Task: estimate the ML-HSE06 result for orthorhombic KAgTiO3 (Pcca, orthorhombic).
Answer: estimated band gap 3.85 eV

Task: estimate the ML-HSE06 result for orthorhombic BaCu2CrS4 (I222, orthorhombic).
Answer: estimated band gap 0.86 eV

Task: estimate the ML-HSE06 result for Mn8Sb15AsO33 (Pm).
Answer: estimated band gap 2.59 eV

Task: estimate the ML-HSE06 result for hexagonal Co3Pd (P63/mmc, hexagonal).
Answer: estimated band gap 0.00 eV

Q: What does ML-HSE06 give for triclinic Hf16F20N10O8Zn (P-1, triclinic)?
A: The estimated band gap is 4.36 eV.

Q: What does ML-HSE06 give for ScHf2NbCo4Sb4 (P-42m)?
A: The estimated band gap is 1.33 eV.

Q: What does ML-HSE06 give for triclinic RbGa2SnCl8 (P1, triclinic)?
A: The estimated band gap is 3.83 eV.

Task: estimate the ML-HSE06 result for trigonal Sc3As2P (P-3m1, trigonal).
Answer: estimated band gap 0.00 eV

Q: What does ML-G0W0 with spin-orbit coupling give for V2Cu3Hg3O7 (P-1)?
A: The estimated band gap is 0.75 eV.

Q: What does ML-HSE06 give for Ta2BeBiN (P4/mmm)?
A: The estimated band gap is 0.00 eV.

Q: What does ML-HSE06+D3 give for scheelite-type strontium chromate?
A: The estimated band gap is 3.99 eV.

Task: estimate the ML-HSE06 result for monoclinic LaScGeO5 (C2/c, monoclinic).
Answer: estimated band gap 5.56 eV

Q: What does ML-DD-RSH-CAM with spin-orbit coupling give for Ra2Sr2AsNH2 (P21/m)?
A: The estimated band gap is 2.00 eV.

Task: estimate the ML-HSE06 result for tetragonal LaNd2BiThO4Se (P4mm, tetragonal) (remark: 4f levels left out).
Answer: estimated band gap 0.68 eV

Task: estimate the ML-HSE06 result for CdGa4Hg3IBr16Cl3 (C2/m).
Answer: estimated band gap 2.85 eV

Task: estimate the ML-HSE06 result for monoclinic KSbCl6 (C2/c, monoclinic).
Answer: estimated band gap 3.32 eV

Task: estimate the ML-HSE06 result for GaCuAsSe3 (I-4m2).
Answer: estimated band gap 0.00 eV

Task: estimate the ML-HSE06 result for Ge3SiTe6 (R3).
Answer: estimated band gap 1.27 eV

Task: estimate the ML-HSE06 result for ScTi4P5 (R-3m).
Answer: estimated band gap 0.00 eV

Task: estimate the ML-DD-r²SCANH with spin-orbit coupling result for monoclinic Ca2LaNdRu7O19 (P21/c, monoclinic) (remark: 4f levels left out).
Answer: estimated band gap 1.23 eV

Q: What does ML-HSE06 give for tetragonal CoRhSnS4 (I-4, tetragonal)?
A: The estimated band gap is 1.30 eV.

Task: estimate the ML-HSE06 result for trigonal CuPt2Te3 (P-3m1, trigonal).
Answer: estimated band gap 0.00 eV

Q: What does ML-HSE06 give for UNb6Br18 (R-3)?
A: The estimated band gap is 1.15 eV.

Task: estimate the ML-HSE06 result for Sr2VLaO6 (P21/c).
Answer: estimated band gap 3.19 eV

Q: What does ML-HSE06 give for FeSnF7 (Pmn21)?
A: The estimated band gap is 4.95 eV.

Q: What does ML-HSE06 give for monoclinic Pd3ZrO8 (C2/c, monoclinic)?
A: The estimated band gap is 2.16 eV.

Task: estimate the ML-HSE06 result for monoclinic CuCdSn3S5 (Cc, monoclinic).
Answer: estimated band gap 0.03 eV

Q: What does ML-HSE06 give for tetragonal Zn4SnGe2SiAs8 (P-4, tetragonal)?
A: The estimated band gap is 1.14 eV.

Q: What does ML-GW (G0W0 from r²SCAN) give for orthorhombic potassium tribromide (Pnma, orthorhombic)?
A: The estimated band gap is 4.29 eV.

Task: estimate the ML-HSE06 result for AlHTe (C2).
Answer: estimated band gap 2.73 eV

Task: estimate the ML-HSE06 result for tetragonal GaCo4Cu3F24 (I4/mmm, tetragonal).
Answer: estimated band gap 2.58 eV

Task: estimate the ML-HSE06 result for hexagonal Sc4ZrC3SbHF (P63mc, hexagonal).
Answer: estimated band gap 0.00 eV